Approximate values from a learned model for known or invented materials

Calculations on Ba3MoN4 (C2/c) with ML-r2SCAN yield a static permittivity of 17.
With ML-r2SCAN+rVV10 and HSE06, we obtain for UCuKSe3 (No. 63) a static permittivity of 12.
With ML-r2SCAN, we obtain for Fe2C2O4 (No. 14) a static permittivity of 9.
With ML-HSE06, we obtain for ThCaRb2O4 (No. 10) a static permittivity of 16.
With ML-r2SCAN+U and HSE06, we obtain for RhCoY2O6 (No. 14) a static permittivity of 15.
With ML-r2SCAN, we obtain for CoFeCs4As2O8 (No. 220) a static permittivity of 9.
With ML-r2SCAN+U and HSE06, we obtain for AcVH3 (P-1) a static permittivity of 19.
Calculations on RuNa4O4 (No. 87) with ML-HSE06 yield a static permittivity of 8.
Calculations on Hf4Sr3BaB8O24 (No. 14) with ML-PBE0 yield a static permittivity of 11.
With ML-r2SCAN and r2SCAN+rVV10, we obtain for CdMgTe2 (No. 156) a static permittivity of 9.
Calculations on Bi2MgBa2 (No. 36) with ML-r2SCAN and r2SCAN+rVV10 yield a static permittivity of 17.
Calculations on CaBaS2 (No. 166) with ML-r2SCAN and r2SCAN+rVV10 yield a static permittivity of 12.
With ML-r2SCAN and r2SCAN+rVV10, we obtain for CdMgGeSe4 (No. 40) a static permittivity of 9.
With ML-r2SCAN+U and HSE06, we obtain for CeSCl (No. 129) a static permittivity of 16.
With ML-r2SCAN+U+rVV10, with HSE06's ε∞, we obtain for La2NiPtO6 (Ama2) a static permittivity of 16.
Calculations on BeCd3S4 (No. 15) with ML-r2SCAN and r2SCAN+rVV10 yield a static permittivity of 9.
With ML-r2SCAN and HSE06, we obtain for W24N47F (C2) a static permittivity of 15.
Calculations on Hf4AlO9 (No. 1) with ML-r2SCAN and PBEsol+U yield a static permittivity of 23.
Calculations on Nb2SrO6 (No. 8) with ML-r2SCAN yield a static permittivity of 66.
Calculations on ZrAl8O14 (Pnma) with ML-r2SCAN yield a static permittivity of 13.
Calculations on FeSc3O6 (Ia-3) with ML-r2SCAN+U and HSE06 yield a static permittivity of 18.
Calculations on Ba3Na2I8 (No. 166) with ML-HSE06 yield a static permittivity of 7.
With ML-HSE06, we obtain for ZrC7O16 (No. 71) a static permittivity of 5.4.
With ML-r2SCAN, we obtain for HfSi23O48 (No. 12) a static permittivity of 5.4.